Calculated results with some random noise added

{"compound": "monoclinic HfO2", "space_group": "P2_1/c", "system": "lanthanum–tantalum defect pair (La_Hf–Ta_Hf)", "method": "approximate HSE", "(-/2-) defect level above the top of the valence band [eV]": 5.68}
{"compound": "θ-Al2O3", "system": "diffusion of interstitial palladium, q=+2", "method": "approximate HSE", "migration energy barrier along the [0 1 0] direction [eV]": 1.06}
{"compound": "4H-SiC", "space_group": "P6_3mc", "system": "silicon–oxygen defect pair (Si_C–O_i)", "method": "approximate HSE", "remark": "the host may rearrange around Si_C–O_i(+4); Si_C–O_i(+4) may not be converged", "pairing energy ((Si_C-O_i)⁴⁺ from Si_C⁺ + O_i⁺ + 2 h⁺, energy released on pairing) [eV]": 3.02}
{"compound": "monoclinic ZrO2", "space_group": "P2_1/c", "system": "chlorine–fluorine defect pair (Cl_O–F_O)", "method": "approximate HSE", "pairing energy ((Cl_O-F_O)⁰ from Cl_O⁰ + F_O⁰, energy released on pairing) [eV]": -0.06}
{"compound": "AlN", "system": "sulfur–titanium defect pair (S_N–Ti_Al)", "method": "approximate HSE", "(+/0) defect level above the top of the valence band [eV]": 4.6}
{"compound": "α-quartz SiO2", "system": "fluorine–hydrogen defect pair (F_O–H_i)", "method": "approximate HSE", "pairing energy ((F_O-H_i)²⁻ from F_O⁻ + H_i⁻, energy released on pairing) [eV]": -0.7}
{"compound": "monoclinic Ga2O3", "system": "carbon–lithium defect pair (C_O–Li_Ga)", "method": "approximate HSE", "pairing energy ((C_O-Li_Ga)²⁺ from C_O⁴⁺ + Li_Ga²⁻, energy released on pairing) [eV]": 4.71}
{"compound": "GaN", "system": "beryllium–calcium defect pair (Be_Ga–Ca_Ga)", "method": "approximate HSE", "(-/2-) defect level above the top of the valence band [eV]": 1.43}
{"compound": "HfZrO4", "space_group": "Pc", "system": "Mg on Hf's site next to Y on Zr's site, an ordered alloy", "method": "approximate HSE", "remark": "the host may rearrange around Mg_Hf(0)", "pairing energy ((Mg_Hf-Y_Zr)⁻ from Mg_Hf⁰ + Y_Zr⁻, energy released on pairing) [eV]": 0.57}